ML estimates (not calculations):

We ran ML-r2SCAN+rVV10 on Si₀.₁₇₂C₀.₈₂₈:H glass (13 at.% H, ρ = 2.129 g/cm³) (remark: a learned potential made the glass) and found that its Young's modulus is 170 GPa.

We ran ML-r2SCAN+rVV10 on amorphous Si96Ge4 oxynitride with 50% N (remark: a learned potential made the glass) and found that its Young's modulus is 161 GPa.

When B:H glass (29 at.% H, ρ = 2.223 g/cm³) is calculated with ML-r2SCAN+rVV10 (remark: a learned potential made the glass), the Young's modulus is 303 GPa.

When Hf-Zr-Al-O glass (cation ratio Hf:Zr:Al = 53:23:24) is calculated with ML-r2SCAN+rVV10 (remark: a learned potential made the glass), the Young's modulus is 149 GPa.

We ran ML-r2SCAN+rVV10 on silver-germanium-tellurium glass (31 at.% Ag, 26 at.% Ge and 43 at.% Te) (remark: a learned potential made the glass) and found that its Young's modulus is 36.7 GPa.

We ran ML-r2SCAN+rVV10 on silicon-tellurium-selenium glass (5 at.% Si, 57 at.% Te and 38 at.% Se) (remark: a learned potential made the glass) and found that its Young's modulus is 16.8 GPa.

We ran ML-r2SCAN meta-GGA on cobalt-hafnium-boron glass (70 at.% Co, 21 at.% Hf and 9 at.% B) (remark: a learned potential made the glass; the modulus is about 15% above a fully relaxed glass's) and found that its Young's modulus is 146 GPa.

We ran ML-r2SCAN+rVV10 on amorphous Zr53Si43Pt4 oxide (remark: a learned potential made the glass) and found that its Young's modulus is 94 GPa.

We ran ML-r2SCAN+rVV10 on amorphous Ag16Te84 (remark: a learned potential made the glass) and found that its Young's modulus is 26.6 GPa.

When amorphous Mg89Mo11 oxide is calculated with ML-r2SCAN+rVV10 (remark: a learned potential made the glass), the Young's modulus is 117 GPa.

We ran ML-r2SCAN+rVV10 on Zn-Ta-O glass (cation ratio Zn:Ta = 60:40) (remark: a learned potential made the glass) and found that its Young's modulus is 92 GPa.

We ran ML-r2SCAN+rVV10 on Ti-Te-Pb-O glass (cation ratio Ti:Te:Pb = 54:32:14) (remark: a learned potential made the glass) and found that its Young's modulus is 65 GPa.

When tungsten-antimony-selenium glass (41 at.% W, 14 at.% Sb and 45 at.% Se) is calculated with ML-r2SCAN+rVV10 (remark: a learned potential made the glass), the Young's modulus is 56 GPa.

We ran ML-r2SCAN+rVV10 on Zn-Si-O glass (cation ratio Zn:Si = 52:48) (remark: a learned potential made the glass) and found that its Young's modulus is 74 GPa.

When Hf-Y-Si-La-O glass (cation ratio Hf:Y:Si:La = 63:19:10:8) is calculated with ML-r2SCAN+rVV10 (remark: a learned potential made the glass), the Young's modulus is 126 GPa.

When P-Ba-O glass (cation ratio P:Ba = 52:48) is calculated with ML-r2SCAN+rVV10 (remark: a learned potential made the glass), the Young's modulus is 40.5 GPa.

When amorphous Zr53Si33Ti14 oxide is calculated with ML-r2SCAN+rVV10 (remark: a learned potential made the glass), the Young's modulus is 105 GPa.

When Ta-La-Nb-O glass (cation ratio Ta:La:Nb = 72:17:11) is calculated with ML-r2SCAN+rVV10 (remark: a learned potential made the glass), the Young's modulus is 84 GPa.

We ran ML-r2SCAN+rVV10 on Ta-Si-Al-O glass (cation ratio Ta:Si:Al = 67:29:4) (remark: a learned potential made the glass) and found that its Young's modulus is 80 GPa.

When (Al₀.₇₉La₀.₂₁)₂O₃ glass is calculated with ML-r2SCAN+rVV10 (remark: a learned potential made the glass), the Young's modulus is 120 GPa.

We ran ML-r2SCAN+rVV10 on Ba-Nb-Ge-O glass (cation ratio Ba:Nb:Ge = 58:22:20) (remark: a learned potential made the glass) and found that its Young's modulus is 46.7 GPa.

When amorphous In32Ge12Se47S9 is calculated with ML-r2SCAN+rVV10 (remark: a learned potential made the glass), the Young's modulus is 33.9 GPa.

We ran ML-r2SCAN+rVV10 on Al₂₄.₃Si₁₅.₆O₄₅.₁N₁₅ glass (remark: a learned potential made the glass) and found that its Young's modulus is 153 GPa.

We ran ML-r2SCAN+rVV10 on (Hf₀.₈₆Si₀.₁Zr₀.₀₄)O₂ glass (remark: a learned potential made the glass) and found that its Young's modulus is 142 GPa.